Estimated by a model fitted to DFT

P21/m Pt6Si5(001) on R-3m Y2C(0001) / ML-predicted r²SCAN+rVV10 / work of separation: 3.97 J/m²
ZnGeP2 (100) on AlP (100) / ML-predicted r²SCAN+rVV10 / work of separation: 2.38 J/m²
CuAl (001) on SrMg2Bi2 (0001) / ML-predicted r²SCAN+rVV10 (remark: this method failed a lab check: work of separation) / work of separation: 1.47 J/m²
TiSi2 (001) (Cmcm) on RbO (011) / ML-predicted r²SCAN+rVV10 (remark: this method failed a lab check: work of separation) / work of separation: 0.39 J/m²
YH2 (111) on TaC (100) / ML-predicted r²SCAN+rVV10 / work of separation: 2.03 J/m²
HgCdTe2 (100) [zincblende (110)] on Sm2O2Se (01-11) / ML-predicted r²SCAN+rVV10 / work of separation: 0.31 J/m²
In (101) on Ba2ZnO3 (001) / ML-predicted r²SCAN+rVV10 (remark: this method failed a lab check: work of separation) / work of separation: 0.9 J/m²
SrMg (100) on TiH2 (112) / ML-predicted r²SCAN+rVV10 / work of separation: 1.62 J/m²
MoC (10-11) on NdCd (100) / ML-predicted r²SCAN+rVV10 / work of separation: 3.38 J/m²
ThOSe (001) on SiSe2 (110) / ML-predicted r²SCAN+rVV10 / work of separation: 0.19 J/m²
MnPt (001) on Th (100) / ML-predicted r²SCAN+rVV10 / work of separation: 3.5 J/m²
NiSi (001) on YMg (100) / ML-predicted r²SCAN+rVV10 / work of separation: 3.37 J/m²
Pnma TiSi(001) on Pm-3m YMg(110) / ML-predicted r²SCAN+rVV10 / work of separation: 2.31 J/m²
TiRe (100) on CuInS2 (110) / ML-predicted r²SCAN+rVV10 (remark: this method failed a lab check: work of separation) / work of separation: 2.7 J/m²
Sb2Te (0001) on LuMg (100) / ML-predicted r²SCAN+rVV10 / work of separation: 2.77 J/m²
ScNi2 (100) on Ag2GeO3 (001) / ML-predicted r²SCAN+rVV10 (remark: this method failed a lab check: work of separation) / work of separation: 3.4 J/m²
Mo3Si (100) on MgS (100) / ML-predicted r²SCAN+rVV10 (remark: this method failed a lab check: work of separation) / work of separation: 1.15 J/m²
SiO2 (101) (I-42d) on CuBS2 (103) / ML-predicted r²SCAN+rVV10 / work of separation: 1.99 J/m²
Fm-3m Ir(111) on P3121 AlPO4(10-10) / ML-predicted r²SCAN+rVV10 (remark: this method failed a lab check: work of separation) / work of separation: 0.98 J/m²
PtSi (011) on Ru2B3 (10-12) / ML-predicted r²SCAN+rVV10 / work of separation: 3.17 J/m²
AuZn (100) on YCu5 (10-10) / ML-predicted r²SCAN+rVV10 / work of separation: 3.05 J/m²
Co2Al9 (001) on FeCo (110) / ML-predicted r²SCAN+rVV10 / work of separation: 3.89 J/m²
Pt2B (0001) on Li2S (111) / ML-predicted r²SCAN+rVV10 (remark: this method failed a lab check: work of separation) / work of separation: 1.25 J/m²
Cu (111) on c-BN (100) / ML-predicted r²SCAN+rVV10 (remark: this method failed a lab check: work of separation) / work of separation: 2.05 J/m²